This document contains no calculations or measurements, only machine-learned estimates of what each named method would give. Some random noise has been added.

The estimated HSE06 result for the trapping energy (energy released when the neutral cluster binds one more neutral interstitial) of a vacant site bordered by three C in substitutional positions in germanium after capturing an interstitial Ni atom is 2.8 eV.
The estimated HSE06 number for the neutral-pair binding energy of an extra C atom between lattice sites as a nearest neighbour of S substituting for Si in silicon is about 2.0 eV.
For reference, the estimated HSE06 interstitial trapping energy for the defect in Si made by adding the O_i defect to a vacancy with four Zn on neighbouring lattice sites (remark: all defects neutral) is 1.33 eV.
The estimated HSE06 value of the pair stabilization energy (energy saved by combining two neutral defects into a neutral complex) for substitutional vanadium on the Ge site and one Sr atom in place of a host Ge atom side by side in Ge is 2.4 eV.
The neutral-pair binding energy for SiGe, ordered as zinc blende (the real alloy is random) with Ni at a site normally held by Si sitting right next to a single Hf interstitial, according to estimated HSE06, is about 2.7 eV.
At the estimated HSE06 level, the binding energy (neutral pair relative to its separate neutral parts, positive if bound) for a complex of a single vanadium interstitial and C on the Si sublattice at nearest-neighbour separation in Si (Fd-3m) is 0.43 eV.
The estimated HSE06 result for the interstitial binding energy (relative to the existing neutral cluster and a distant neutral interstitial, positive if bound) of an extra Ag atom between lattice sites trapped by a vacant site bordered by three Ga in substitutional positions in Si is 3.4 eV.
Our estimated HSE06 estimate of the binding energy (cost of moving the two defects far apart, all species neutral) for a defect pair in Ge (Fd-3m) with Cl on a host lattice site next to the S interstitial is 2.3 eV.
[estimated HSE06] The cluster binding energy (isolated neutral vacancy and dopants minus the neutral cluster) for a complex of one vacancy and one Al and one Bi on adjoining lattice sites in Ge is 2.3 eV.
For Ag at an interstitial site trapped by a cluster of two C substituted next to a vacancy in Ge (Fd-3m) (remark: all defects neutral), we find the estimated HSE06 interstitial trapping energy to be about 4.1 eV.
Entry for the Cl interstitial trapped by the Bi2V complex in germanium: estimated HSE06 interstitial detachment energy (cost of moving the added interstitial far from the cluster, all species neutral) = 2.3 eV.
